Throughout this document, values are a machine-learned model's estimates of what the named functional would produce, not calculations or measurements. Some random noise has been added.

With exchange and correlation described by surrogate DFT-HSE06, the E_bind (neutral defects, energy cost of separating the pair) for a complex of Ge-site Nb and Si-site Ni in zinc-blende Si₀.₅Ge₀.₅ (ordered alloy) is 2.3 eV.
Within the surrogate r2SCAN+rVV10 approximation, the film-substrate work of separation (including relaxation, with the impurity remaining on the surface where it is more stable) for a layer of Zr(0001) on a substrate of Hf-terminated HfB2(0001) with 8.4e14 atoms/cm² of zirconium sandwiched between them (remark: this method has passed no lab check, and failed one on pairs that react) takes the value 3.6 J m⁻².
With surrogate DFT-HSE06, the binding energy of the complex (neutral defects, isolated defects minus complex) for the (Bi_Ge + Mg_Ge) complex in diamond-cubic Ge is 1.77 eV.
Question: For the Ru_i defect placed at the a-Nb0.9Ti0.1O2.45-on-SiGe(001) interface (remark: an idealized interface; a learned potential made the glass), what is the minimum segregation energy (interface minus semiconductor interior, at the most favourable site) in surrogate DFT-r2SCAN? Answer: 0.4 eV.
This section concerns interstitial F next to interstitial H in CaF2 (Fm-3m), whose binding energy Eb (neutral defects, positive means attraction) in surrogate DFT-HSE06 is 5.9 eV.
The surrogate DFT-HSE06 functional places the binding energy (positive if they attract) (between neutral defects) for indium substituting for molybdenum complexed with hydrogen in an interstitial position in 2H-molybdenum disulfide (P6_3/mmc) at 1.57 eV.
The short answer is that the surrogate DFT-r2SCAN dopant segregation energy (positive if the dopant prefers the semiconductor interior to every interface site) for an extra chlorine atom between lattice sites at the buried interface of a-Ho2Si2O7-covered Si(001) (remark: an idealized interface; a learned potential made the glass) is -2.9 eV.
Modelling a nearest-neighbor Se_Ge–Nb_Ge pair in Ge with surrogate DFT-HSE06, one finds that the Eb (positive means attraction) for neutral pair from neutral constituents is 1.3 eV.
Surrogate DFT-HSE06 predicts the binding energy (positive if they attract) (between neutral defects) for Na on Si's site next to Ni on Ge's site in zinc-blende SiGe (F-43m, an ordered alloy) to be 1.7 eV.
The value we adopt for the surrogate DFT-r2SCAN interface segregation energy of the S_i defect at the junction of Er5Si3 (Mn5Si3 type) and Si(001) (remark: an idealized interface) is -6.2 eV.
Surrogate DFT-HSE06 predicts the association energy (positive means attraction) for neutral pair from neutral constituents for substitutional F adjacent to substitutional vanadium in α-Ge to be 1.99 eV.
For a single magnesium atom replacing Si at the interface between Rh2Si and Si(110) (remark: an idealized interface), the interfacial segregation energy (energy at the preferred interface site, taking the semiconductor interior as zero) expected from surrogate DFT-r2SCAN is -2.7 eV.
Using surrogate DFT-HSE06, we find that the binding energy Eb (neutral defects, isolated defects minus complex) for Ni on Y's site next to Zn on Y's site in cubic Y2O3 (Ia-3) is about 0.06 eV.
If surrogate DFT-HSE06 is used for hydrogen at an interstitial site trapped by a vacant site bordered by four Be in substitutional positions in diamond cubic Si, the resulting capture energy (drop in energy on adding one neutral interstitial to the neutral cluster) is 1.78 eV.
Within surrogate DFT-HSE06, the trapping energy (energy released when the neutral cluster binds one more neutral interstitial) for an extra niobium atom between lattice sites trapped by a vacancy whose nearest neighbours include three Sb in diamond-cubic Ge comes to 2.2 eV.
